According to ML-r2SCAN, Al2Zn3Ni2Ag14 (space group P4/nmm) (remark: without LO-TO splitting) has a top zone-centre optical mode of 260 cm-1.
According to ML-PBEsol, Zr2Ir2AlSb (space group I-42d) has a formation energy from the elements of -0.90 eV/atom.
At the ML-PBEsol level, the (0001) surface of TiNb3VTe2Zn6 (space group P63/mmc) shows a WF of 4.07 eV.
At the ML-r2SCAN level, the amorphous SiO2/HfO2 interface modified by an oxide layer of 75 at.% Po and 25 at.% Ra on a cation basis (remark: a learned potential made the glass; this method failed a lab check; the HfO2 is largely crystalline) shows a change in threshold voltage of -1.104 V.
According to ML-r2SCAN, NaSrHfTaO6(210) (space group Pc) has an E_vac − E_VBM of 5.89 eV.
At the ML-r2SCAN level, Na9ScGe4S12 (space group C2) shows a hole effective mass of 3.13 m0.
At the ML-r2SCAN+rVV10 level, NaLaTe (space group P63/mmc) shows a rigidity modulus of 19.0 GPa.
According to ML-r2SCAN+rVV10, Bi(0001) bonded to PdCoO2(01−11) (remark: this method failed a lab check) has an interface separation energy of 1.10 J m⁻².
According to ML-r2SCAN, SmO (space group Fm-3m) has a rigidity modulus of 79 GPa.
According to ML-r2SCAN+rVV10, CsNa2Sb (space group Pmmn) has a hole effective mass of 0.83 m0.
According to ML-r2SCAN, crystalline Al3Sn on amorphous ZrO2 (remark: a learned potential made the glass) has an unrelaxed work of separation of 1.91 J m⁻².
At the ML-r2SCAN level, a neutral vacancy on the O sublattice (V_{O}) in BeIn2O4 (space group Fd-3m) (O-rich chemical potentials) shows a formation enthalpy of 4.26 eV.
According to ML-r2SCAN, crystalline HfMoC2/amorphous Al2O3 (remark: a learned potential made the glass; this method failed a lab check) has a WF_eff of 3.92 eV.
According to ML-r2SCAN+rVV10, amorphous Si77B10Al7La6 oxynitride with 85% N (remark: a learned potential made the glass) has a Young's modulus E of 206 GPa.
According to ML-DD-RSH-CAM, a vacancy on the Be sublattice (V_{Be}) in LiBe2GaO4 (space group I-42m) (remark: further charges may be stable) has a (+/0) CTL above the VBM of 2.17 eV.
At the ML-r2SCAN+rVV10 with HSE06 band edges level, the PdBi2/single-layer PtSe2 junction (remark: this method failed a lab check) shows an n-type barrier height of 0.56 eV.